ML-r²SCAN predicts that rhombohedral PbMgSe3 (R3c) has an incompressibility of 51.6 GPa. ML-r2SCAN+rVV10 predicts that monoclinic MnCr8Ir7S8 (C2/c) has an incompressibility of 144 GPa. ML-r²SCAN predicts that orthorhombic Tb2MgS4 (Cmc21) has an incompressibility of 77 GPa. ML-r²SCAN gives cubic La3Ta9N14 (P23) an incompressibility of 242 GPa.